Calculated results with some random noise added

We ran approximate HSE06 on the N–La complex (N(O)–La(Hf)) in monoclinic hafnium(IV) oxide (P2₁/c) and found that its binding energy E_b for La(Hf)⁻ + N(O)⁻ ⇌ (La(Hf)-N(O))²⁻ (> 0 is attractive) is -0.48 eV.